ML estimates for real and hypothetical materials (not calculations)

| Crystal | Space group | Case | Method | Remark | Result |
|---|---|---|---|---|---|
| Na<sub>17</sub>LuTeIr<sub>3</sub>O<sub>24</sub> | P1, #1 | - | ML-r2SCAN meta-GGA | - | enthalpy of formation -1.60 eV/atom |
| Ba<sub>2</sub>CaSnSe<sub>4</sub> | P2/m, #10 | interchange of one Ba atom and one Sn atom, charge: 0 | ML-r²SCAN+rVV10 | - | swap energy ΔE<sub>swap</sub> for two nearby atoms -0.30 eV |
| SeNb29P50 | Amm2 | - | ML-r2SCAN meta-GGA | - | G 99 GPa |
| Ge(TeO3)2 | P21/c | interstitial H | ML-r²SCAN with HSE06 band edges | further charges may be stable | (1+/0) level relative to the valence band maximum 3.64 eV |
| Hg3CaSe4 | I-42m | (110) surface | ML-r²SCAN+rVV10 | - | ionization potential 5.79 eV |
| Cu<sub>2</sub>CdGeTe<sub>3</sub>S | Cm, #8 | - | ML-r²SCAN+rVV10 | - | m<sub>e</sub>* 0.182 m_e |
| GaN/In<sub>0.3125</sub>Al<sub>0.25</sub>Ga<sub>0.4375</sub>N heterostructure on Al<sub>0.1875</sub>Ga<sub>0.8125</sub>N(0001) | - | - | ML-HSE06 + spin-orbit coupling | this method failed a lab check | conduction-band offset (second layer minus the first layer) -0.57 eV |
| scandium oxyfluoride | R-3m, #166 | F<sub>i</sub> diffusion, ion charge: -1, path: the easiest | ML-r²SCAN on a learned potential's paths | - | E<sub>mig</sub> 0.71 eV |
| Y<sub>5</sub>Ga<sub>6</sub> | Cmmm, #65 | (221) facet | ML-DFT (PBEsol) | - | workfunction 3.75 eV |
| Pb<sub>3</sub>GeS<sub>4</sub> | Pmn2<sub>1</sub>, #31 | temperature: 300 | ML-r2SCAN meta-GGA | - | isotropic average of the lattice thermal conductivity tensor at 300 K without isotopic disorder (phonon Boltzmann equation, r2SCAN meta-GGA) 0.91 W m-1 K-1 |
| KH (100) (Fm-3m)/MgV<sub>2</sub>O<sub>6</sub> (001) (C2/m) stack, fit 3 | - | - | ML-r²SCAN+rVV10 with HSE06 band edges | - | valence-band offset (film minus the substrate) 1.86 eV |
| Ni(111) on Li3PO4(010) (lithiophosphate structure) | - | - | ML-r²SCAN+rVV10 with HSE06 band edges | - | n-type Schottky barrier 4.32 eV |
| Mg<sub>2</sub>AlSbO<sub>6</sub> | R3, #146 | tin dopant on an antimony site, at the chemical potential limit most favorable to the defect | ML-r²SCAN with HSE06 band edges | further charges may be stable | midgap formation energy 0.62 eV |
| Ba<sub>6</sub>Be<sub>3</sub>Zn<sub>2</sub>In<sub>3</sub>Rh<sub>4</sub>Au<sub>18</sub> | R-3m, #166 | - | ML-r2SCAN meta-GGA | - | plasma frequency ω<sub>p</sub> 3.04 eV |
| BaLa2ZnS5 | I4/mcm | Zr on La's site, in the growth that favours it most | ML-r²SCAN with HSE06 band edges | further charges may be stable | midgap formation energy 0.75 eV |
| LaOF (101) (P4/nmm)/ZnP<sub>2</sub> (001) (P4<sub>3</sub>2<sub>1</sub>2) stack | - | - | ML-r²SCAN+rVV10 with HSE06 band edges | - | valence-band offset (film minus the substrate) -2.36 eV |
| a-Ge<sub>40</sub>Sb<sub>6</sub>Te<sub>54</sub> | - | - | ML-r²SCAN with HSE06's shift | a learned potential made the glass; this method failed a lab check | predicted band gap energy by the Tauc method 0.40 eV |
| Ta<sub>3</sub>Ge | Fm-3m, #225 | (100) facet | ML-r2SCAN meta-GGA | - | workfunction 3.96 eV |
| AcAgOTe | P4/nmm, #129 | (102) facet | ML-r2SCAN meta-GGA | - | ionization potential 3.85 eV |
| amorphous Sb25Si9S66 | - | - | ML-r²SCAN+D3 | a learned potential made the glass | predicted E<sub>gap</sub> (excl. tail states) 1.99 eV |
| Mg<sub>3</sub>ZnS<sub>4</sub> | P3m1, #156 | - | ML-HSE06 hybrid DFT | - | high-frequency dielectric constant 4.07 |
| Cs<sub>5</sub>KO<sub>7</sub>Ti<sub>2</sub>(001) | No. 2 | - | ML-r²SCAN+U | - | surface energy 0.26 J m-2 |
| double-layer TaTe<sub>2</sub> | - | - | ML-r²SCAN+rVV10 | this method failed a lab check | reversible work of separation per unit interface area 0.413 J m-2 |
| lithium orthoniobate | I-43m, #217 | neutral niobium vacancy, niobium-rich environment | ML-r2SCAN meta-GGA | - | formation energy E<sub>f</sub> 13.98 eV |
| Mg<sub>2</sub>RhAl | P6<sub>3</sub>/mmc, #194 | (0001) facet | ML-RPBE | - | RPBE adsorption energy of CO -0.73 eV |
| Gd<sub>2</sub>Zn<sub>3</sub>SO<sub>8</sub> | P2<sub>1</sub>/c, #14 | - | ML-r2SCAN meta-GGA | - | static dielectric constant 14.8 |
| amorphous Fe<sub>77</sub>Nb<sub>23</sub> alloy | - | - | ML-r2SCAN meta-GGA | a learned potential made the glass; the modulus is about 15% above a fully relaxed glass's | E 139 GPa |
| HgRbAgBr4 | P21/m | - | ML-r²SCAN+rVV10 | - | m<sub>e</sub>* 0.41 m_e |
| MnSn<sub>3</sub>Se<sub>4</sub> | Pm-3m, #221 | - | ML-HSE06 hybrid DFT | - | predicted bandgap 0.00 eV |
| Ba2CdTe3 | Pnma | K on Ba's site | ML-r²SCAN with HSE06 band edges | further charges may be stable | (0/1-) level relative to the valence band maximum 0.15 eV |
| SrAg<sub>3</sub>GaSe<sub>4</sub> | Fdd2, #43 | gallium vacancy, at the chemical potential limit most favorable to the defect | ML-r²SCAN with HSE06 band edges | further charges may be stable | midgap formation energy 1.16 eV |
| SrSn(PO<sub>4</sub>)<sub>2</sub> | C2/c, #15 | silicon dopant on a phosphorus site | an ML model of the study of a defect (r²SCAN, against HSE06's band edges) | further charges may be stable | E<sub>form</sub> (mid-gap Fermi level, growth conditions favoring the defect) 0.89 eV |